ML-r²SCAN+rVV10 predicts that the (110) surface of (SF3)(CoF4) (I23) has an ionization energy of 8.86 eV.
ML-r²SCAN+rVV10 predicts that melt-quenched amorphous AlGeSe (atomic ratio Al:Ge:Se = 29:12:59) (remark: a learned potential made the glass) has a density of 4.01 g/cm³.
ML-DFT (r2SCAN) gives the Sr-Zn compound Sr<sub>4</sub>Zn (Pm-3m) a shear modulus of 9.0 GPa.
ML-r²SCAN+rVV10 gives CsF(100)/rhombohedral In<sub>2</sub>O<sub>3</sub>(01-12), fit 2 (remark: this method failed a lab check) a work of separation of 0.83 J/m².
ML-hybrid DFT (HSE06) predicts that Tl3Ac2BiS6 (C2/m) has an estimated band gap of 1.88 eV.
ML-DFT (r2SCAN) predicts that an isolated Sn solute atom in Sb (Fm-3m) has a heat of solution from its element of -0.07 eV.
ML-DFT (r2SCAN) gives InRuTeO6 (P-31c) a hole mass of 5.0 m_e.
ML-r²SCAN+rVV10 predicts that Hf<sub>2</sub>Ge(112)/Se(10-10) (remark: this method failed a lab check) has a work of separation of 3.71 J/m².
ML-DFT (r2SCAN) gives LiCuSb (P4/nmm) a formation energy of -0.33 eV/atom.
ML-DFT (r2SCAN) predicts that Mo<sub>3</sub>Sb/amorphous Al<sub>2</sub>O<sub>3</sub> (remark: a learned potential made the glass) has a unrelaxed work of separation of 0.56 J/m².
ML-DFT (r2SCAN) gives Sc<sub>3</sub>Ti<sub>3</sub>N<sub>5</sub> (scandium titanium nitride) (Pmmm) a shear modulus of 146 GPa.
ML-r²SCAN+rVV10 gives La<sub>2</sub>AuGaSe<sub>5</sub> (lanthanum gold gallium selenide) (Cmc2<sub>1</sub>) a shear modulus of 26.8 GPa.
ML-hybrid DFT (HSE06) gives C<sub>11</sub>H<sub>11</sub>CdN<sub>3</sub>O<sub>8</sub> (P-1) an estimated band gap of 3.82 eV.
ML-r²SCAN+rVV10 gives YMg2VHg3Te3 (P-3m1) a plasma frequency of 2.06 eV.
ML-DFT (r2SCAN) gives the Mg-Pd-Pt compound Mg<sub>2</sub>Pd<sub>2</sub>Pt<sub>3</sub> (C2/m) an estimated band gap of 0.00 eV.
ML-r²SCAN+U+rVV10 gives VBr<sub>2</sub> (vanadium bromide) (P-3m1) (300 K) an isotopically pure lattice thermal conductivity of 9.9 W/(m K).
ML-DFT (r2SCAN) predicts that largely disordered NiTl/amorphous ZrO<sub>2</sub> (remark: a learned potential made the glass; this method failed a lab check) has an effective work function of 3.97 eV.
ML-hybrid DFT (HSE06) gives ScTi<sub>2</sub>Mn<sub>2</sub>N<sub>4</sub> (scandium titanium manganese nitride) (P6<sub>3</sub>) an estimated band gap of 0.00 eV.
ML-r²SCAN+rVV10 predicts that In<sub>3</sub>Ge<sub>3</sub>Pd<sub>6</sub>Se<sub>22</sub> (Cmc2<sub>1</sub>) (remark: without LO-TO splitting) has a highest zone-center phonon frequency of 294 cm-1.
ML-r²SCAN on a learned potential's paths gives migration of the oxygen vacancy in Ac<sub>2</sub>Hf<sub>2</sub>O<sub>7</sub> (actinium hafnium oxide) (Fd-3m) (ion charge: -2, path: the easiest) a migration barrier of 0.71 eV.
ML-DFT (r2SCAN) gives crystalline Nb<sub>3</sub>W/amorphous ZrO<sub>2</sub> (remark: a learned potential made the glass) a unrelaxed work of separation of 3.38 J/m².
ML-DFT (r2SCAN) gives BaSi<sub>2</sub>O<sub>5</sub> (100) (Cmce) (from the bulk band edges) an ionization energy of 5.39 eV.
ML-DFT (r2SCAN) gives the Mn-Pd-Zn compound Mn<sub>2</sub>Pd<sub>8</sub>Zn (C2/m) an estimated band gap of 0.00 eV.
ML-r²SCAN+rVV10 gives K<sub>8</sub>Ca<sub>4</sub>HfZr<sub>3</sub>Se<sub>16</sub> (Pna2<sub>1</sub>) a hole mass of 1.76 m_e.
ML-DFT (r2SCAN) predicts that the (116) surface of Ag2Al2Se3S (C2) has a surface energy of 0.48 J/m2.
ML-r²SCAN with HSE06 band edges predicts that Pt on Mg's site in MgBi2PtO6 (Cmmm) (remark: further charges may be stable) has a transition level above valence band (+1/0) of 1.15 eV.
ML-r²SCAN on a learned potential's paths gives Mg migration by the vacancy mechanism in Mg3P2O8 (Cmce) (charge: 2, path: the easiest) a migration barrier of 1.25 eV.
ML-r²SCAN with hybrid band edges predicts that amorphous Si<sub>0.8</sub>Y<sub>0.2</sub>O<sub>1.9</sub>/4H-SiC (remark: a learned potential made the glass; this method failed a lab check) has an electron barrier of 2.42 eV.
ML-DFT (r2SCAN) gives a-CoSiBP (atomic ratio Co:Si:B:P = 64:20:10:6) (remark: a learned potential made the glass) a density of 7.42 g/cm³.
ML-r²SCAN+rVV10 gives Ge<sub>3</sub>VS<sub>8</sub>F<sub>48</sub> (P-1) a hole mass of 48 m_e.
ML-r²SCAN with HSE06's shift predicts that amorphous Si44O56 (remark: a learned potential made the glass; this method failed a lab check) has an estimated Tauc gap of 6.79 eV.
ML-DFT (r2SCAN) predicts that the Hf-Mn-Ni compound HfMn<sub>4</sub>Ni<sub>15</sub> (P4/mmm) has a plasma frequency of 3.79 eV.